Hg$_2$Ag$_2$GeO$_5$ in P1, no. 1 by ML-r2SCAN+rVV10 → m$_h$* 2.51 m_0
tetragonal WSi$_2$(001) contact on perovskite GdGaO$_3$(001) by ML-r2SCAN+rVV10 with HSE06 band edges (remark: this method failed a lab check; 4f levels left out) → Φ$_{Bn}$ 1.80 eV
2L-W$_3$Se$_4$ by ML-r2SCAN+rVV10 (remark: this method failed a lab check) → work of adhesion (W$_{ad}$) 0.367 J/m²
ZnH2C4O4 in C2/c, Hg on C's site by an ML model of the study of a defect (r2SCAN, against HSE06's band edges) (remark: further charges may be stable) → defect formation energy (DFE) with E$_F$ at the center of the band gap, under defect-favoring growth conditions 2.49 eV
rutile RuO$_2$(101) contact on cubic Rb$_2$Se(111), lattice match 2 by ML-r2SCAN+rVV10 with HSE06 band edges (remark: this method failed a lab check) → Φ$_{Bn}$ 1.86 eV
VLiBa$_2$O$_5$ in P$\bar{1}$, no. 2, vacancy-mediated Ba self-diffusion, ion charge: 2, path: the easiest by ML-r2SCAN+U on a learned potential's paths → activation energy for migration 1.18 eV
(211)-oriented Fe$_3$B$_2$ surface in P4/mbm, no. 127 by ML-PBEsol → surface energy per unit area 2.82 J/m²
Au$_3$Cu contact to ZnTe(001) by ML-r2SCAN with HSE06 band edges (remark: this method failed a lab check) → Φ$_{Bn}$ 1.25 eV
Mg$_2$Zn$_4$Ge$_3$Bi in P$\bar{4}$m2, no. 115 by ML-r2SCAN → plasma frequency 5.30 eV
Pd$_4$NiCo$_3$Zn$_8$O$_{20}$ in Cmc2$_1$, no. 36 by ML-HSE06 → estimated energy gap 1.63 eV
Sn8Sb3AsIr3Pd9 in I-4m2, (101) surface by ML-r2SCAN+rVV10 → workfunction 4.68 eV
Hf$_{19}$Y$_{10}$Si$_3$N$_{27}$ in P$\bar{3}$m1, no. 164 by ML-r2SCAN → ΔH$_f$ -1.81 eV atom⁻¹
barium zirconium trisulfide in Pnma, no. 62, Zr-site vanadium by ML-HSE06 (remark: further charges may be stable) → (0/1+) level relative to the valence band maximum 0.37 eV
Sc$_2$Sr$_3$TeO$_9$ in P$\bar{3}$m1, no. 164 by ML-r2SCAN → m$_h$* 1.92 m_0
Ac2Si2O7 in P21/c, (10-1) surface by ML-r2SCAN → ionization energy 5.82 eV
Al$_4$In$_3$RbSe$_8$ in P1, no. 1 by ML-r2SCAN+rVV10 (remark: without LO-TO splitting) → highest-frequency Γ mode without LO–TO splitting 421 1/cm
ZrNb4Fe2Mo3 in Pmmm, (100) surface by ML-RPBE → RPBE-calculated adsorption energy E$_{ads}$ for OH -1.57 eV
(100)-oriented MgB$_2$C$_2$ surface in Pnnm, no. 58 by ML-r2SCAN+rVV10 → surface energy per unit area 1.70 J/m²
Ga$_6$PtPd$_2$ in R$\bar{3}$, no. 148 by ML-r2SCAN → ΔH$_f$ -0.47 eV atom⁻¹
Sr2Pt(SH)8 in C2/c by ML-r2SCAN → total (electronic + ionic) dielectric constant 8.0
Ge$_{0.5}$Ta$_{0.5}$O$_{1.93}$N$_{0.21}$/4H-SiC gate stack by ML-r2SCAN with hybrid band edges (remark: a learned potential made the glass; this method failed a lab check) → conduction band offset (insulator relative to the semiconductor) 0.47 eV
(20$\bar{1}$)-oriented dysprosium(III) oxide surface in C2/m, no. 12, from the bulk band edges by ML-r2SCAN (remark: 4f levels left out) → ionization energy 6.60 eV
Ca$_6$O$_{11}$ in P$\bar{1}$, no. 2, neutral Ca vacancy, Ca-rich chemical potentials by ML-r2SCAN+U → energy of formation 7.66 eV
I4/mcm Nb5Si3(100) on P63/mmc Ru(0001) by ML-r2SCAN+rVV10 (remark: this method failed a lab check) → ideal work of separation (W$_{sep}$) 4.62 J/m²
InCaBaN in Cmcm, no. 63 by ML-r2SCAN → room-temperature resistivity 118 μΩ cm
BiLiCaSe$_3$ in P$\bar{1}$, no. 2 by ML-HSE06 → estimated energy gap 2.06 eV
PaCaGa$_2$Te$_4$ in P2/m, no. 10 by ML-r2SCAN+rVV10 → electron effective mass 3.9 m_0
Ca(111) on SiO2(110) (rutile structure) by ML-r2SCAN+rVV10 with HSE06 band edges → Φ$_{Bn}$ 2.66 eV
(101)-oriented Zn$_2$CdPt$_4$ surface in P4$_2$/mnm, no. 136 by ML-r2SCAN → surface energy per unit area 1.43 J/m²
(100)-oriented CdW$_8$Nb surface in C2/m, no. 12 by ML-r2SCAN → surface energy per unit area 1.75 J/m²
ruthenium metal in P6$_3$/mmc, no. 194, isolated S solute atom by ML-r2SCAN → heat of solution with respect to the pure elemental solute 1.65 eV
KSb in P2$_1$/c, no. 14, Sb-site Sn by ML-HSE06 (remark: further charges may be stable) → acceptor ionization energy (1-/0) 0.82 eV